According to ML-r²SCAN, Zr$_4$CN (C2/m, no. 12) has a colour parameter L* of 72.8.